Machine-learning estimates, not calculations

Calculations on interstitial Ru atoms in the +2 charge state in Al2O3 (θ-phase) with ML-estimated HSE06 yield a migration barrier of 1.17 eV.

Calculations on B on Si's site next to interstitial O in quartz (SiO2) in P3221 with estimated HSE06 (remark: shallow levels aren't counted) yield a -1/-3 thermodynamic level (from VBM) of 5.49 eV.

With surrogate HSE06, we obtain for substitutional Mo on the Hf site in the first coordination shell of P substituting for Hf in HfO2 in Pca21 a binding energy of the pair in charge state +1 of 0.28 eV.

With estimated HSE06, we obtain for the B_C-Bi_C pair in 4H-SiC in P63mc a stabilization energy of the pair in B_C(0) + Bi_C(+2) → B_C–Bi_C(+2) of 1.08 eV.

With estimated HSE06, we obtain for Ge on the Si site paired with interstitial Ni in diamond cubic Si in Fd-3m a binding energy (positive if they attract) (Ge_Si(0) + Ni_i(0) → Ge_Si–Ni_i(0)) of -0.07 eV.

With ML-estimated HSE06, we obtain for Si on Ga's site next to Sr on Ga's site in wurtzite GaN a binding energy, neutral complex from neutral partners of 3.25 eV.

Calculations on the -1 state of As on interstitial sites in ZrO2 (tetragonal) with estimated HSE06 yield a migration barrier of 0.88 eV.